Estimates, from a fitted model

For each compound: ML-estimated fundamental gap [eV]; ML-estimated formation enthalpy [eV/atom]; ML-estimated volume per atom V₀ [Å³ per atom]; ML-estimated room-temperature thermal conductivity [W/(m K)]; ML-estimated Debye temperature [K]
Ga2TeSe3.2S0.8 = 1.90, -0.54, 25.6, 1.0, 218
La0.2Ce0.8O1.915 (Fm-3m, no. 225) = 3.19, -3.8, 13.82, 6.9, 441
Cs3Sb0.19Bi1.81Cl9 (P321, no. 150) = 3.01, -1.6, 33.7, 0.29, 140
Nd4Ge3Se12 = 1.52, -1.3, 25.6, 0.9, 225
Cl6Cs2KSm = 6.32, -2.5, 35.3, 0.72, 166
TlBiAs2S6 = 1.56, -0.25, 24.3, 0.60, 185
Ga0.9Hg0.1Sb0.9Se0.1 = 0.61, -0.22, 28.2, 3.0, 242
P-1 V3RuO9 = 1.28, -2.1, 13.30, 3.4, 400
Sr2Ti2NiOsO9 = 1.29, -2.7, 11.85, 1.8, 427
Ca0.4Eu0.6Zn2Sb2 = 0.34, -0.57, 26.0, 1.6, 205
Cd3AsS4Br = 2.54, -0.61, 24.0, 0.78, 205
Na7Mg3Ta6TcO25 = 3.01, -2.8, 11.82, 2.1, 451
SrLa2ZnSe5 = 2.10, -2.0, 26.0, 0.9, 237
RbMgGe = 0.55, -0.32, 31.4, 1.6, 210
Cu2Hf3O6 = 2.83, -2.9, 12.28, 3.3, 375
PtGeO = 1.24, -1.0, 13.84, 9, 356
ScOCl0.96F0.04 = 5.71, -3.4, 17.76, 6.8, 360
Na2IrS0.3O2.7 = 1.18, -1.4, 12.46, 2.8, 336
Cu2ZnSn0.31Ge0.69S4 = 1.91, -0.57, 19.12, 2.9, 334
K2CdSnS4 = 2.85, -1.0, 26.1, 1.2, 208
Yb0.15Dy0.85BrO = 3.38, -3.2, 20.0, 2.9, 235
LaCuPS5 = 2.75, -1.1, 21.5, 1.2, 295
Ba2.25Sr0.75La3Cu6O14 = 1.66, -2.2, 13.38, 4.8, 396
Mo0.26Sn0.74S1.72Se0.28 = 1.32, -0.54, 22.4, 2.2, 230
Zn0.951Cu0.0134Na0.0007S = 3.56, -1.0, 19.79, 13, 339
Cs2YbCu3Te4 = 0.96, -0.9, 29.9, 0.8, 150
Lu0.25La0.75I3 = 3.27, -1.7, 40.2, 0.53, 133
Cu2CdGeS0.23Se3.77 = 1.31, -0.41, 22.8, 1.7, 236
Sn0.85Ge0.15O2 = 3.83, -2.0, 11.44, 32, 559
Ba0.89Sr0.11Si2 = 1.24, -0.47, 27.3, 2.9, 300
Ba(Ge3N4)2 = 2.91, -0.37, 13.75, 8, 497
La5P3O7Se6 = 2.62, -2.6, 19.67, 2.0, 270